P63/mmc Re(10-10) on Fd-3m MgAl2O4(100) was studied in ML-r²SCAN+rVV10 with HSE06 band edges (remark: this method failed a lab check), where its electron barrier equals 2.96 eV.
Fm-3m AcH2(110) on P6322 BaAl2O4(0001) was studied in ML-r²SCAN+rVV10 with HSE06 band edges (remark: this method failed a lab check), where its electron barrier equals 0.54 eV.
Within ML-r²SCAN+rVV10 with HSE06 band edges, the ScPd₃ (110)/SrHfO₃ (010) interface (remark: this method failed a lab check) is found to have an electron barrier of 1.99 eV.
Within ML-r²SCAN+rVV10 with HSE06 band edges, the Ni₂In₃ (10-10)/ScPtSb (110) interface (remark: this method failed a lab check) is found to have an electron barrier of 0.85 eV.
Within ML-r²SCAN+rVV10 with HSE06 band edges, P63/mmc Hf3Al3C5(0001) on F-43m ZnSe(110) (remark: this method failed a lab check) is found to have an electron barrier of 0.61 eV.
Within ML-r²SCAN+rVV10 with HSE06 band edges, the Pd (111)/Sc₄C₃ (110) interface (remark: this method failed a lab check) is found to have an electron barrier of 1.01 eV.
Pm-3m AuZn(100) on C2/m In2Si2O7(110) was studied in ML-r²SCAN+rVV10 with HSE06 band edges (remark: this method failed a lab check), where its electron barrier equals 0.64 eV.
the Ti₅Al₂C₃ (0001)/Ba₂BiSbO₆ (10-14) interface was studied in ML-r²SCAN+rVV10 with HSE06 band edges (remark: this method failed a lab check), where its electron barrier equals 0.78 eV.
the MgPd (110)/Bi₂TeO₅ (100) interface was studied in ML-r²SCAN+rVV10 with HSE06 band edges (remark: this method failed a lab check), where its electron barrier equals 0.34 eV.
the PtSb (10-10)/monoclinic HfO₂ (111) interface was studied in ML-r²SCAN+rVV10 with HSE06 band edges (remark: this method failed a lab check), where its electron barrier equals 2.26 eV.
Within ML-r²SCAN+rVV10 with HSE06 band edges, R-3m SrSn2As2(0001) on R-3c Cr2O3(01-12) (remark: this method failed a lab check) is found to have an electron barrier of 1.76 eV.
Within ML-r²SCAN+rVV10 with HSE06 band edges, Pnma NiSi(001) on R-3 La4Ti3O12(0001) (remark: this method failed a lab check) is found to have an electron barrier of 0.36 eV.